Estimates, from a fitted model

Columns: ML-estimated melting temperature [K]; ML-estimated Debye temperature θ_D [K]; ML-estimated linear thermal expansion coefficient [10⁻⁶/K]; ML-estimated heat of formation [eV/at.]
ZnFe | 1308, 372, 15.9, -0.04
P4C | 741, 328, 15.7, 0.15
EuBr3 (R-3, no. 148) | 875, 140, 23.7, -2.01
SbPbCl7 | 471, 144, 27.0, -0.94
Ta1.7Nb0.3Mo2O11 | 1424, 294, 6.2, -2.44
RbPd | 814, 131, 33.0, -0.02
CrZnSi | 1307, 452, 13.9, -0.20
CrAs2 | 1324, 431, 11.8, -0.22